These calculated values have been blurred a little, so none is exact

monoclinic HfO2, W on Hf's site next to interstitial H by approximate HSE06 -> defect-pair binding energy for W_Hf(0) + H_i(-1) → W_Hf–H_i(-1) 0.16 eV